Within ML-r²SCAN, Ba$_{3}$CaPtO$_{6}$ (R-3c, rhombohedral) is found to have a polaron mass for holes of 5.1 mₑ. Li$_{3}$Ca$_{8}$GaGeP$_{6}$ (P2$_{1}$, monoclinic) was studied in ML-r²SCAN, where its polaron mass for holes equals 1.22 mₑ. Sr$_{3}$La$_{3}$As$_{4}$P$_{2}$ (C2/m, monoclinic) was studied in ML-r²SCAN+rVV10 and r²SCAN, where its polaron mass for holes equals 0.86 mₑ. La$_{2}$InN$_{3}$ (C2/c, monoclinic) was studied in ML-r²SCAN, where its polaron mass for holes equals 1.60 mₑ. Within ML-r²SCAN+rVV10 and r²SCAN, Sb$_{2}$S$_{3}$ (P2$_{1}$/c, monoclinic) is found to have a polaron mass for holes of 1.11 mₑ. Within ML-r²SCAN, RuAlO(MnO3) (Pnma) is found to have a polaron mass for holes of 3.8 mₑ. CdAl$_{4}$Sb$_{4}$S (R3m, rhombohedral) was studied in ML-r²SCAN, where its polaron mass for holes equals 0.55 mₑ. GdZnAsO (Cc) was studied in ML-r²SCAN, where its polaron mass for holes equals 0.58 mₑ.